Predictions of a model fitted to DFT for known or invented materials (not simulated directly).

formula  symmetry  system  theory  work function [eV]
orthorhombic Ir$_{3}$B  #17  (110) facet  ML-DFT (r2SCAN)  5.28